Estimated by a model fitted to DFT

Formula  Method  Remark  Work of separation [J/m^2]
TiGe2(010) [Fddd]/NbAs(001) [I4_1md] interface  surrogate r2SCAN+rVV10  -  3.6
Nb(110) [Im-3m]/Ir4Si5(001) [P2_1/m] interface  surrogate r2SCAN+rVV10  -  4.18
Fe(110) [Im-3m]/Ho2O2Se(01-11) [P-3m1] interface  surrogate r2SCAN+rVV10  this method failed a lab check: work of separation  1.8
Pd2Si(0001) [P-62m]/MoSi2(001) [I4/mmm] interface  surrogate r2SCAN+rVV10  -  3.29
Dy(0001) [P6_3/mmc]/YMg(111) [Pm-3m] interface  surrogate r2SCAN+rVV10  -  2.03
Ti(10-11) [P6_3/mmc]/Si(111) [Fd-3m] interface  surrogate r2SCAN+rVV10  this method failed a lab check: work of separation  3.81
P63/mmc Mg(0001) on I4/mmm TiGa3(001)  surrogate r2SCAN+rVV10  -  2.07
AgAlSe2(110) [I-42d]/Ba3As14(010) [P2_1/c] interface  surrogate r2SCAN+rVV10  -  0.58
YPtSb(100) [F-43m]/MgSb2O6(001) [P4_2/mnm] interface  surrogate r2SCAN+rVV10  -  2.89
Sm(0001) [P6_3/mmc]/AuSn(10-11) [P6_3/mmc] interface  surrogate r2SCAN+rVV10  -  2.71
KBr(110) [Fm-3m]/OsAl2(001) [I4/mmm] interface  surrogate r2SCAN+rVV10  -  0.41
ZnFe2O4(100) [Fd-3m]/CuGaO2(01-12) [R-3m] interface  surrogate r2SCAN+rVV10  -  1.37